tetragonal Ca$_3$Ga$_4$Fe$_7$P$_2$Ir$_3$(001) [#123] by ML-RPBE → hydrogen adsorption energy calculated with the RPBE functional -0.20 eV
hexagonal Ce$_3$ZrZn$_3$Au [#194] by ML-DFT-r2SCAN → heat of formation -0.34 eV per atom
cubic ordered In$_{0.875}$Ga$_{0.125}$P [#216], Si atom occupying a Ga lattice site (Si$_{Ga}$) by ML-r2SCAN+rVV10 with HSE06 band edges (remark: further charges may be stable) → (+/0) donor level above the valence band 1.41 eV
orthorhombic Y$_3$Mg$_{22}$Zn$_3$Pd$_{16}$Au$_2$ [#38] by ML-DFT-r2SCAN → ω$_p$ 4.14 eV
Ag(111)/BaF$_2$(111) interface by ML-r2SCAN+rVV10 (remark: this method failed a lab check) → work of separation 0.42 J/m^2
SrAl on amorphous ZrO2 by ML-DFT-r2SCAN (remark: a learned potential made the glass) → unrelaxed work of separation 2.58 J/m^2
monoclinic ordered Zn$_{0.5}$Hg$_{0.5}$Te$_{0.8}$S$_{0.2}$ [#4] by ML-r2SCAN and PBEsol+U → electronic contribution to the dielectric constant 11.0
NaHg4SbTe3 [I-4c2] by ML-r2SCAN+rVV10 → ω$_p$ 0.38 eV
a-Ba–In–Hf–Se (29 at.% Ba, 19 at.% In, 14 at.% Hf and 38 at.% Se) by ML-r2SCAN+rVV10 (remark: a learned potential made the glass) → modulus of elasticity in tension 33.5 GPa
a-Ga–Ge–Te–Se (41 at.% Ga, 11 at.% Ge, 45 at.% Te and 3 at.% Se) by ML-DFT-HSE06 (remark: a learned potential made the glass) → predicted band gap E$_g$ excluding band-tail states 1.77 eV
tetragonal Rb$_5$AuI$_4$ [#139] by ML-r2SCAN+rVV10 → conduction-band effective mass 0.57 m_e
CdSe(000$\bar{1}$)/RuB$_2$ interface by ML-r2SCAN with HSE06 band edges (remark: this method failed a lab check) → n-SBH -0.05 eV